Estimated by a model fitted to DFT

At the surrogate HSE06 level, substitutional indium on the carbon sublattice paired with a chromium atom at an interstitial site in diamond shows a binding energy with the Fermi level at the conduction band's bottom of 0.92 eV. According to surrogate HSE06, a nearest-neighbor pair of a V_Ga vacancy and I replacing a N atom in wurtzite GaN [P63mc] has an energy released by the reaction I_N(+2) + v_Ga(-3) → I_N–v_Ga(-1) of 5.12 eV. At the estimated HSE06 level, substitutional Al on the Si sublattice paired with a N_i interstitial in SiGe, ordered as zinc blende (the real alloy is random) shows a binding energy at E_F = the valence band's top of 0.72 eV. At the surrogate HSE06 level, the first-neighbour pair formed by Ta substituting for Ge and N at an interstitial site in hexagonal GeO2 shows a binding energy (Fermi level at the conduction band's bottom) of 2.22 eV.